Estimated by a model fitted to DFT

## zinc-blende SiGe in F-43m, arsenic replacing a silicon atom paired with fluorine replacing a germanium atom, an ordered alloy
ML-estimated HSE06 results
binding energy (positive if they attract) (As_Si(+1) + F_Ge(+1) → As_Si–F_Ge(+2)): 0.8 eV

## quartz (SiO2) in P3221, Te on the O site beside Ca in place of one Si atom
ML-HSE06 results
binding energy of the +1 complex: 5.55 eV

## wurtzite ZnO in P63mc, Lu-on-Zn substitution next to one Cl atom in place of a host O atom
surrogate HSE06 results
binding energy of the +2 complex: -0.73 eV

## 3C-SiC, Cd_Si-Ge_Si complex
surrogate HSE06 results
binding energy (positive if they attract) (between neutral defects): -0.07 eV

## bixbyite In2O3 in Ia-3, Ti on In's site next to interstitial Mn
ML-HSE06 results
defect-pair binding energy for Ti_In(+1) + Mn_i(+3) → Ti_In–Mn_i(+4): -0.69 eV

## hafnon (HfSiO4), Cl on O's site next to interstitial N
ML-HSE06 results
reaction energy gain for Cl_O(+1) + N_i(+3) → Cl_O–N_i(+4): -0.9 eV

## bixbyite Sc2O3, Fe on Sc's site next to a vacancy of Sc
estimated HSE06 results
binding energy, neutral complex from neutral partners: 0.57 eV

## germanium, Zn on Ge's site next to interstitial Be
ML-estimated HSE06 results
binding energy (positive if they attract) (Fermi level at the conduction band's bottom): 0.85 eV

## rhombohedral LaAlO3 in R-3c, Lu_Al-Re_Al complex
estimated HSE06 results
binding energy at E_F = the valence band's top: -0.24 eV

## Hf0.5Zr0.5O2 in hafnia's polar orthorhombic form, with Hf and Zr in alternate (001) planes, Ba substituting for Zr in the first coordination shell of a vacant O site
estimated HSE06 results
binding energy (positive if they attract) (Ba_Zr(-2) + v_O(+1) → Ba_Zr–v_O(-1)): 1.71 eV

## θ-Al2O3, complex of C substituting for Al and interstitial H at nearest-neighbour separation
surrogate HSE06 results
energy lowering upon pairing, C_Al(-1) + H_i(-1) → C_Al–H_i(-2): 1.64 eV

## zinc-blende GaSb, vacancy of Ga next to interstitial Cu
ML-HSE06 results
binding energy of the -1 complex: 0.91 eV

## hexagonal La2O3, C on O's site next to Ta on La's site
ML-HSE06 results
stabilization energy of the pair in C_O(-2) + Ta_La(+2) → C_O–Ta_La(0): 1.96 eV

## monoclinic ZrO2, vacant Zr site next to an extra, interstitial Na atom
ML-estimated HSE06 results
neutral binding energy: 5.2 eV

## β-Ga2O3 in C2/m, single Cl interstitial and substitutional Na on the Ga site side by side
estimated HSE06 results
pair binding energy (Na_Ga(0) + Cl_i(+1) → Na_Ga–Cl_i(+1)): 1.22 eV

## fluorite CeO2, complex of the O vacancy and the Cu_i defect at nearest-neighbour separation
ML-HSE06 results
pair binding energy at total charge +3: 0.31 eV

## wurtzite GaN in P63mc, Y_Ga-F_i pair
estimated HSE06 results
charge-conserving binding energy for Y_Ga(0) + F_i(-1) → Y_Ga–F_i(-1): 0.76 eV

## diamond cubic Si in Fd-3m, H_i defect with one Ni atom in an interstitial position as its nearest neighbour
ML-HSE06 results
binding energy of the +1 complex: 0.26 eV

## cuprite (Cu2O), Sc_Cu-W_Cu complex
ML-predicted HSE06 results
binding energy (positive if they attract) (Sc_Cu(+1) + W_Cu(+1) → Sc_Cu–W_Cu(+2)): -0.15 eV

## β-Si3N4, substitutional Zn on the Si site directly beside an interstitial H atom
ML-estimated HSE06 results
binding energy at E_F = the valence band's top: 0.62 eV

## cubic diamond (C), interstitial C in the first coordination shell of an interstitial O atom
surrogate HSE06 results
binding energy for C_i(-1) + O_i(0) → C_i–O_i(-1): 3.78 eV

## rutile TiO2, nearest-neighbor pair of substitutional lithium on the titanium sublattice and a C_O substitution
surrogate HSE06 results
binding energy (positive if they attract) (Fermi level at mid-gap): 2.05 eV

## zinc-blende ZnS in F-43m, nearest-neighbor pair of W in place of one Zn atom and a N atom occupying a S site
estimated HSE06 results
binding energy, neutral complex from neutral partners: 2.94 eV

## tungstenite (WS2) in P63/mmc, W vacancy paired with a Cl atom at an interstitial site
ML-HSE06 results
binding energy of the neutral pair: 2.72 eV